## hexagonal Co5AlSb3 (P6_3/mcm, #193)
ML-r²SCAN results
ρλ product along the best axis: 22 ×10⁻¹⁶ Ω m²